Rough figures, taken from calculations and perturbed at random

α-quartz SiO2 (P3221), N on O's site next to Zr on Si's site | approximate HSE06 | fixed-charge binding energy (q = +1) 0.18 eV
A-La2O3, Al on La's site next to a vacancy of La | approximate HSE06 (remark: the host may rearrange around Al_La–v_La(0); Al_La–v_La can rearrange into a lower defect; the host may rearrange around v_La(0)) | binding energy evaluated at the host's own trapped hole's level 0.09 eV
monoclinic HfO2 (P21/c), Lu on Hf's site next to Ta on Hf's site | approximate HSE06 | complex binding energy, Lu_Hf(-1) + Ta_Hf(+1) → Lu_Hf–Ta_Hf(0) 0 eV
4H-SiC, Ti on the Si sublattice as a nearest neighbour of a single Cl atom replacing C | approximate HSE06 | energy released by the reaction Cl_C(+1) + Ti_Si(0) → Cl_C–Ti_Si(+1) 1.27 eV
bixbyite In2O3, Si substituting for In directly beside Ga at a site normally held by In | approximate HSE06 | binding energy of the +1 complex 0.47 eV
cubic GaAs, first-neighbour pair formed by the As-on-Ga substitution and Si substituting for Ga | approximate HSE06 | fixed-charge binding energy for As_Ga(+2) + Si_Ga(+1) → As_Ga–Si_Ga(+3) -0.67 eV
zinc-blende InP (F-43m), complex of Cd replacing an In atom and substitutional Cd on the In sublattice | approximate HSE06 | binding energy at E_F = mid-gap -0.05 eV
wurtzite GaN, Be at a Ga site paired with Ca at a Ga site | approximate HSE06 (remark: the host may rearrange around Be_Ga–Ca_Ga(+1)) | complex binding energy with E_F at the valence band's top 1.03 eV
Hf0.5Zr0.5O2 in hafnia's polar orthorhombic form, with Hf and Zr in alternate (001) planes, Hf monovacancy and H at an interstitial site on neighbouring sites | approximate HSE06 (remark: the host may rearrange around v_Hf–H_i(+1); v_Hf(0) can rearrange into a lower defect; the host may rearrange around v_Hf(0); v_Hf can rearrange into a lower defect) | energy lowering upon pairing, v_Hf(0) + H_i(+1) → v_Hf–H_i(+1) 1.23 eV
wurtzite AlN, Si on the Al sublattice in the first coordination shell of a vacancy on the N sublattice | approximate HSE06 (remark: Si_Al–v_N(+4) may not be converged) | binding energy (Fermi level at the valence band's top) -1.63 eV
diamond cubic Si, Se_Si substitution paired with tellurium substituting for silicon | approximate HSE06 | binding energy of the complex formed via Se_Si(+1) + Te_Si(+1) → Se_Si–Te_Si(+2) 1.42 eV
monoclinic Ga2O3, Ti on the Ga sublattice and H at an interstitial site on neighbouring sites | approximate HSE06 | binding energy (positive if they attract) (Ti_Ga(+1) + H_i(+1) → Ti_Ga–H_i(+2)) -0.66 eV
wurtzite ZnO (P63mc), Na on Zn's site next to a vacancy of O | approximate HSE06 (remark: a level of Na_Zn may be missing) | binding energy (positive if they attract) (Na_Zn(-1) + v_O(0) → Na_Zn–v_O(-1)) 0.3 eV
diamond (C), Ge substituting for C and S occupying one C site on neighbouring sites | approximate HSE06 | binding energy (positive if they attract) (between neutral defects) -0.29 eV
hafnon (HfSiO4), aluminum at a silicon site beside an aluminum atom occupying a silicon site | approximate HSE06 | reaction energy gain for Al_Si(-1) + Al_Si(-1) → Al_Si–Al_Si(-2) -0.01 eV
α-Al2O3, nearest-neighbor pair of N in place of one O atom and Mg at an Al site | approximate HSE06 | binding energy of the 0 complex 0.4 eV
rutile GeO2 (P42/mnm), N at a site normally held by O with Ga occupying one Ge site as its nearest neighbour | approximate HSE06 (remark: Ga_Ge–N_O(+3) has rearranged away from the named sites; the host may rearrange around N_O(+4)) | charge-conserving binding energy for Ga_Ge(-1) + N_O(+4) → Ga_Ge–N_O(+3) 3.01 eV
m-ZrO2, nearest-neighbor pair of N at an O site and substitutional F on the O sublattice | approximate HSE06 (remark: F_O–N_O(+6) may not be converged) | binding energy (positive if they attract) (Fermi level at the host's own trapped hole's level) -0.44 eV
sphalerite-type CdTe, 1NN complex of one Ga atom in place of a host Cd atom with one Ga atom in place of a host Cd atom | approximate HSE06 | charge-neutral pair binding energy 0.18 eV
zinc-blende AlAs, complex of Be replacing an Al atom and C substituting for As | approximate HSE06 | energy lowering upon pairing, Be_Al(-1) + C_As(-1) → Be_Al–C_As(-2) -0.69 eV